Machine-learning estimates:

monoclinic As2 O1 Sb1 Y4 [P2/m, monoclinic]; ML-r²SCAN+rVV10; reflectance (λ = 450 nm): 33.5 %
orthorhombic Ni4 Pt3 [Immm, orthorhombic]; ML-DFT-r2SCAN; reflectance (λ = 450 nm): 66.3 %
tetragonal Pt4 Rh5 Zn1 [P4/mmm, tetragonal]; ML-DFT-r2SCAN; reflectance (λ = 450 nm): 71.4 %
Ba2PdAg6 [C2/m]; ML-DFT-r2SCAN; reflectance (λ = 450 nm): 48.2 %
monoclinic Pd2 Tm3 Y2 [C2/m, monoclinic]; ML-DFT-r2SCAN; reflectance (λ = 450 nm): 46.4 %
trigonal As2 Cu2 H2 Nd1 Th1 [P$\bar{3}$m1, trigonal]; ML-DFT-r2SCAN; reflectance (λ = 450 nm): 44.7 %
rhombohedral In1 Ti2 Zn1 [R$\bar{3}$m, rhombohedral]; ML-DFT-r2SCAN; reflectance (λ = 450 nm): 48.8 %
orthorhombic Rh2 V1 [Immm, orthorhombic]; ML-DFT-r2SCAN; reflectance (λ = 450 nm): 70.5 %
orthorhombic Ca2 Sr1 Zn4 [Immm, orthorhombic]; ML-DFT-r2SCAN; reflectance (λ = 450 nm): 67.8 %
rhombohedral Hf4 Mg2 Sn1 Zn1 [R$\bar{3}$m, rhombohedral]; ML-DFT-r2SCAN; reflectance (λ = 450 nm): 52.3 %
rhombohedral Sc2 Sn1 Zn16 [R3m, rhombohedral]; ML-DFT-r2SCAN; reflectance (λ = 450 nm): 65.8 %
orthorhombic Ca6 F5 O3 Sb6 [Pnma, orthorhombic]; ML-r²SCAN+rVV10; reflectance (λ = 450 nm): 34.3 %
Sc3Ca2In [P4/mmm]; ML-DFT-r2SCAN; reflectance (λ = 450 nm): 43.7 %
tetragonal Ca1 Ge2 Lu1 Sb1 [I4mm, tetragonal]; ML-DFT-r2SCAN; reflectance (λ = 450 nm): 50.5 %
ZnGaGe [F-43m]; ML-DFT-r2SCAN; reflectance (λ = 450 nm): 74.9 %
CsLa2 [Imma]; ML-DFT-r2SCAN; reflectance (λ = 450 nm): 59.3 %